Estimates for ideal, clean interfaces

## Pm-3m TiRu(110) on Fd-3m ZnCr2O4(110)
surrogate r2SCAN+rVV10 results
remark: this method failed a lab check: work of separation
work of separation: 2.72 J m-2

## R-3m Ca2PI(10-14) on P-3m1 PtS2(0001)
surrogate r2SCAN+rVV10 results
work of separation: 0.5 J m-2

## Cs2GeF6(111) covered by TiB2(10-11)
surrogate r2SCAN+rVV10 results
remark: this method failed a lab check: work of separation
work of separation: 0.62 J m-2

## LaS(100) covered by Pt6Si5(001)
surrogate r2SCAN+rVV10 results
work of separation: 2.25 J m-2

## BaNb7O9(001) covered by Mo2N(001)
surrogate r2SCAN+rVV10 results
work of separation: 2.82 J m-2

## I4/m Nb21S8(100) on P4/nmm HfSiS(001)
surrogate r2SCAN+rVV10 results
work of separation: 1.93 J m-2

## Co2AlSi2(11-20) covered by V3Sn(100)
surrogate r2SCAN+rVV10 results
work of separation: 3.37 J m-2

## I41/amd TbAsO4(110) on P63mc GaN(10-10)
surrogate r2SCAN+rVV10 results
work of separation: 1.12 J m-2

## R-3m RbSmS2(0001) on P63/mmc WS2(0001)
surrogate r2SCAN+rVV10 results
work of separation: 0.22 J m-2

## Ba2ZrO4(110) covered by YH2(111)
surrogate r2SCAN+rVV10 results
remark: this method failed a lab check: work of separation
work of separation: 0.88 J m-2

## Fm-3m ZrN(100) on P-3m1 La2O3(0001)
surrogate r2SCAN+rVV10 results
remark: this method failed a lab check: work of separation
work of separation: 1.64 J m-2

## Ca3Ti2O7(110) covered by Ru(10-11)
surrogate r2SCAN+rVV10 results
remark: this method failed a lab check: work of separation
work of separation: 1.39 J m-2

## Ca(111) covered by VB2(10-11)
surrogate r2SCAN+rVV10 results
work of separation: 2.28 J m-2

## Pd(100) covered by Pd20Te7(01-12)
surrogate r2SCAN+rVV10 results
work of separation: 2.85 J m-2

## Ag2SeO4(001) covered by NbIr(100)
surrogate r2SCAN+rVV10 results
remark: this method failed a lab check: work of separation
work of separation: 4.25 J m-2

## Rb2O(111) covered by TiS3(001)
surrogate r2SCAN+rVV10 results
work of separation: 0.44 J m-2

## AcOCl(001) covered by OsAl2(001)
surrogate r2SCAN+rVV10 results
work of separation: 0.58 J m-2

## YCu5(10-10) covered by RuB2(001)
surrogate r2SCAN+rVV10 results
work of separation: 3.39 J m-2

## Co2AlSi2(0001) covered by Mo3Ge(100)
surrogate r2SCAN+rVV10 results
work of separation: 3.91 J m-2

## P4/mbm Hf3Si2(100) on C2/m NbSb2(001)
surrogate r2SCAN+rVV10 results
work of separation: 3 J m-2

## Li(110) on LaGaO3(100) (orthorhombic perovskite structure)
surrogate r2SCAN+rVV10 results
remark: this method failed a lab check: a work of adhesion's change between two substrates
work of separation: 1.89 J m-2

## PtSi(210)/TiAl(101) interface
surrogate r2SCAN+rVV10 results
remark: this method has passed no lab check, and failed one on pairs that react
work of separation: 3.1 J m-2

## P21/m HfSe3(10-1) on Fm-3m HfO2(110)
surrogate r2SCAN+rVV10 results
work of separation: 0.92 J m-2

## Ti-terminated PbTiO3(100)/Os(0001) interface
surrogate r2SCAN+rVV10 results
remark: this method failed a lab check: a work of adhesion's change between two substrates
work of separation: 2.03 J m-2

## Xe(111) covered by ErMg(100)
surrogate r2SCAN+rVV10 results
remark: this method failed a lab check: work of separation
work of separation: 0.54 J m-2

## CdTe(100) covered by TaRu(101)
surrogate r2SCAN+rVV10 results
remark: this method failed a lab check: work of separation
work of separation: 1.8 J m-2

## CuAl2(101) covered by Ni3Si(100)
surrogate r2SCAN+rVV10 results
work of separation: 4.34 J m-2

## AlB2-type YSi2(10-11) covered by CoAl(110)
surrogate r2SCAN+rVV10 results
work of separation: 2.7 J m-2

## P4/nmm Ta2Se(001) on R-3m Y2C(10-14)
surrogate r2SCAN+rVV10 results
work of separation: 1.26 J m-2

## SrAs(10-10) covered by Nb(110)
surrogate r2SCAN+rVV10 results
remark: this method failed a lab check: work of separation
work of separation: 2.14 J m-2

## InBr(110) covered by Ru7B3(11-20)
surrogate r2SCAN+rVV10 results
remark: this method failed a lab check: work of separation
work of separation: 1.73 J m-2

## Pm-3m BaNbO3(100) on Fd-3m Ge(111)
surrogate r2SCAN+rVV10 results
remark: this method failed a lab check: work of separation
work of separation: 1.48 J m-2